Machine-learning estimates, not calculations

| crystal | symmetry | system | theory | migration barrier [eV] |
|---|---|---|---|---|
| SiC | F-43m | Sn migration by the interstitial mechanism, 3C, charge 0 | ML-predicted r2SCAN meta-GGA | 2.25 |